{"formula": "YErAs2Se6", "sg": "P63/m", "case": "(10-12) surface", "xc": "ML-r2SCAN+rVV10", "remark": "4f levels left out", "ionisation energy [eV]": 5.4}
{"formula": "NaBiSr4O4(BO3)2", "sg": "Pnma", "case": "(110) surface", "xc": "ML-DFT-r2SCAN", "ionisation energy [eV]": 4.3}
{"formula": "BiFeCl4", "sg": "P4/nnc", "case": "(100) surface", "xc": "ML-DFT-r2SCAN", "ionisation energy [eV]": 6.1}
{"formula": "BaGa2Te2Se2", "sg": "Cccm", "case": "(011) surface", "xc": "ML-r2SCAN+rVV10", "ionisation energy [eV]": 5.8}
{"formula": "AgScSnS3", "sg": "Pnma", "case": "(100) surface", "xc": "ML-DFT-r2SCAN", "ionisation energy [eV]": 5.1}
{"formula": "K₂CaO₂(101)", "sg": "I4/mmm, no. 139", "xc": "ML-r2SCAN+D4", "ionisation energy [eV]": 2.5}
{"formula": "Nb₄Al₇GaO₂₀(101)", "sg": "P1̄, no. 2", "xc": "ML-DFT-r2SCAN", "ionisation energy [eV]": 4.6}
{"formula": "Na2MgGeO4", "sg": "Pc", "case": "(111) surface", "xc": "ML-r2SCAN+rVV10", "ionisation energy [eV]": 5.1}
{"formula": "ZnFe₂SnN₄(102)", "sg": "I4̄2m, no. 121", "xc": "ML-DFT-r2SCAN", "ionisation energy [eV]": 4.9}
{"formula": "CsAlO2", "sg": "Fd-3m", "case": "(110) surface", "xc": "ML-DFT-r2SCAN", "ionisation energy [eV]": 3.5}
{"formula": "HgSiN₂(100)", "sg": "Pna2₁, no. 33", "xc": "ML-DFT-r2SCAN", "ionisation energy [eV]": 5.5}
{"formula": "CaYGaZrO₆(010)", "sg": "Pc, no. 7", "xc": "ML-r2SCAN+rVV10", "ionisation energy [eV]": 6.4}
{"formula": "NaSc2CuSe4", "sg": "Cmcm", "case": "(130) surface", "xc": "ML-r2SCAN+rVV10", "ionisation energy [eV]": 4.9}
{"formula": "Fe₂OF₄(100)", "sg": "P2/m, no. 10", "xc": "ML-r2SCAN+U", "ionisation energy [eV]": 8.4}
{"formula": "AgGaSe₂(110)", "sg": "I4̄2d, no. 122", "xc": "ML-DFT-r2SCAN", "ionisation energy [eV]": 5.9}
{"formula": "Ca₃Ga₃SbGe₂O₁₄(101̄0)", "sg": "P321, no. 150", "xc": "ML-DFT-r2SCAN", "ionisation energy [eV]": 6.9}
{"formula": "Ba2CoO4", "sg": "P21/c", "case": "(011) surface", "xc": "ML-r2SCAN+U", "ionisation energy [eV]": 4.1}
{"formula": "Cu2ZnGeO4", "sg": "P2/c", "case": "(010) surface", "xc": "ML-DFT-r2SCAN", "ionisation energy [eV]": 4.8}
{"formula": "Nd3SbO3", "sg": "C2/m", "case": "(100) surface", "xc": "ML-DFT-r2SCAN", "remark": "4f levels left out", "ionisation energy [eV]": 2.5}
{"formula": "K₄CdSbP(0001)", "sg": "R3m, no. 160", "xc": "ML-DFT-r2SCAN", "ionisation energy [eV]": 2.5}
{"formula": "K2CuP", "sg": "Cmcm", "case": "(100) surface", "xc": "ML-r2SCAN+rVV10", "ionisation energy [eV]": 1.4}
{"formula": "HfAl₄SiNi₁₀O₂₀(110)", "sg": "Pmc2₁, no. 26", "xc": "ML-r2SCAN+U", "ionisation energy [eV]": 5.2}
{"formula": "C₆H₆NO₆PZn(100)", "sg": "P1̄, no. 2", "xc": "ML-DFT-r2SCAN", "ionisation energy [eV]": 6.7}
{"formula": "Tl2Pb2US6", "sg": "C2/m", "case": "(11-1) surface", "xc": "ML-DFT-r2SCAN", "ionisation energy [eV]": 5.0}
{"formula": "Zr2TiPbO8", "sg": "I-42m", "case": "(101) surface", "xc": "ML-DFT-r2SCAN", "ionisation energy [eV]": 7.1}
{"formula": "Li₃AsO₄(101̄0)", "sg": "P6₃, no. 173", "xc": "ML-r2SCAN+rVV10", "ionisation energy [eV]": 6.4}
{"formula": "NaCuS2", "sg": "P21/c", "case": "(001) surface", "xc": "ML-DFT-r2SCAN", "ionisation energy [eV]": 3.2}
{"formula": "LiNi3(PO4)(P2O7)", "sg": "I4cm", "case": "(103) surface", "xc": "ML-r2SCAN+U", "ionisation energy [eV]": 6.9}
{"formula": "Hf2O(VO4)2", "sg": "Cmce", "case": "(100) surface", "xc": "ML-DFT-r2SCAN", "ionisation energy [eV]": 8.0}
{"formula": "FeAlO₄(001)", "sg": "P2₁/c, no. 14", "xc": "ML-DFT-r2SCAN", "ionisation energy [eV]": 7.3}
{"formula": "TlBC₄N₄(112)", "sg": "I4₁/a, no. 88", "xc": "ML-r2SCAN+rVV10", "ionisation energy [eV]": 8.1}
{"formula": "NaLiFe3O5", "sg": "Pnna", "case": "(010) surface", "xc": "ML-r2SCAN+U+rVV10", "ionisation energy [eV]": 4.0}